Estimated by a model fitted to DFT

We ran ML-estimated r2SCAN+rVV10 on Fm-3m Pb(111) on P63/mmc Mg(0001) and found that its interfacial work of separation is 1.19 J m⁻².

We ran ML-estimated r2SCAN+rVV10 on cubic NaH (100) with a hexagonal Lu (101̄1) overlayer (remark: this method failed a lab check: work of separation) and found that its interfacial work of separation is 1.1 J m⁻².

When rhombohedral GaGeTe (0001) with a cubic NiAl (110) overlayer is calculated with ML-estimated r2SCAN+rVV10 (remark: this method failed a lab check: work of separation), the interfacial work of separation is 0.37 J m⁻².

We ran ML-estimated r2SCAN+rVV10 on orthorhombic Ag₃AsS₄ (010) with a triclinic Bi₄O₇ (010) overlayer and found that its interfacial work of separation is 0.39 J m⁻².

We ran ML-estimated r2SCAN+rVV10 on the Si-terminated X1 oxyorthosilicate-structured La₂SiO₅ (010)–In (101) interface (remark: this method failed a lab check: a work of adhesion's change between two substrates) and found that its interfacial work of separation is 0.48 J m⁻².

When cubic VIr₃ (100) with a cubic YIr₂ (110) overlayer is calculated with ML-estimated r2SCAN+rVV10, the interfacial work of separation is 5.11 J m⁻².

When P63/mmc Zn(10-10) on P6/mmm YB2(10-11) is calculated with ML-estimated r2SCAN+rVV10, the interfacial work of separation is 2.22 J m⁻².

We ran ML-estimated r2SCAN+rVV10 on hexagonal ThNi₂ (101̄0) with a cubic SrPd₂ (100) overlayer and found that its interfacial work of separation is 3.36 J m⁻².

When orthorhombic CsCuO (110) with an orthorhombic Ca₂SnO₄ (010) overlayer is calculated with ML-estimated r2SCAN+rVV10, the interfacial work of separation is 1.02 J m⁻².

We ran ML-estimated r2SCAN+rVV10 on tetragonal SrHCl (001) with an orthorhombic Nb₂B₃ (010) overlayer (remark: this method failed a lab check: work of separation) and found that its interfacial work of separation is 0.48 J m⁻².

We ran ML-estimated r2SCAN+rVV10 on trigonal PdTe₂ (0001) with a cubic HfIr₃ (111) overlayer and found that its interfacial work of separation is 2.3 J m⁻².

When tetragonal Zr₂Si (001) with a hexagonal Zn (0001) overlayer is calculated with ML-estimated r2SCAN+rVV10, the interfacial work of separation is 3.02 J m⁻².